WTi₄C₅ [C2/m, #12] by ML-r2SCAN -> bulk modulus K 291 GPa
HgAgI₃ [R3̄, #148] by ML-r²SCAN+rVV10 -> electron effective mass 0.28 m₀
RhCaMg₂Fe [P3, #143] by ML-r2SCAN -> estimated bandgap 0.00 eV
Al/InGaAs₂(110) interface by ML-r2SCAN -> interfacial energy 0.59 J m-2
UCaK₂S₄ [P2/m, #10], point defect V_{Ca} by ML-DD-RSH-CAM (remark: further charges may be stable) -> (0/−1) thermodynamic transition level above the valence band edge 1.22 eV
amorphous Bi51La28Hf21 oxide by ML-r²SCAN+rVV10 (remark: a learned potential made the glass) -> mass density (ρ) 7.90 g/cm³
YAs/InAlAs₂(110) interface by ML-r2SCAN -> interfacial energy 0.66 J m-2
V₃TiN₄ [R3m, #160] by ML-r2SCAN -> estimated bandgap 0.00 eV